{"compound": "monoclinic Ni2HgGeTe2S2", "space_group": "No. 5", "method": "ML-HSE", "predicted bandgap energy [eV]": 0.61}
{"compound": "Ni2B on AlP(110)", "method": "ML-r²SCAN", "interfacial energy [J m-2]": 1.21}
{"compound": "tetragonal La5AgS8", "space_group": "No. 82", "method": "ML-HSE", "predicted bandgap energy [eV]": 2.44}
{"compound": "Ni in Au at 900 K", "method": "ML-r²SCAN", "ΔG_seg at grain boundaries [eV]": -0.18}
{"compound": "rhombohedral Zr2RhAl3", "space_group": "No. 166", "method": "ML-r2SCAN, from the Fermi surface", "average plasma frequency ωp [eV]": 3.73}
{"compound": "La3Re on a-HfO2", "method": "ML-r²SCAN", "remark": "a learned potential made the glass", "ideal work of separation with unrelaxed surfaces [J m-2]": 2.91}
{"compound": "cubic Ca2BiScO6", "space_group": "No. 225", "method": "ML-r2SCAN+rVV10", "formation energy per atom [eV per atom]": -2.64}
{"compound": "monolayer GaTe on NiAl(110)", "method": "ML-r2SCAN+rVV10", "work of separation without relaxation [J m-2]": 0.54}
{"compound": "RhSi on ZnO(000-1)", "method": "ML-r2SCAN with HSE06 band edges", "remark": "this method failed a lab check", "Schottky barrier Φn [eV]": 0.18}
{"compound": "Pt(001) on ZrSi(210) (FeB structure)", "method": "ML-r2SCAN+rVV10", "remark": "this method failed a lab check", "work of separation W_sep [J m-2]": 4.85}
{"compound": "indium (101) on top of CrB-type niobium monoboride (111)", "method": "ML-r2SCAN+rVV10", "remark": "this method failed a lab check", "work of separation W_sep [J m-2]": 2.28}
{"compound": "R-3c chromia (0001) on P4_32_12 silica (100)", "method": "ML-r2SCAN+rVV10 with HSE06 band edges", "VBO (Cr2O3 relative to SiO2) [eV]": 1.53}
{"compound": "BiCdNpO6", "space_group": "P-31c", "method": "ML-r²SCAN", "effective hole mass [m_e]": 1.64}
{"compound": "monoclinic WSeS", "space_group": "No. 7", "system": "neutral Vac(W) center, W-rich", "method": "ML-r2SCAN+rVV10", "energy of formation [eV]": 6.09}
{"compound": "monoclinic Co2SbTe3", "space_group": "No. 6", "method": "ML-r²SCAN", "formation energy per atom [eV per atom]": -0.15}
{"compound": "monoclinic RbSbB2O6 (0 1 0)", "space_group": "No. 9", "method": "ML-r²SCAN", "energy of hydrogen adsorption with the regularized-restored SCAN (r²SCAN) functional [eV]": -0.89}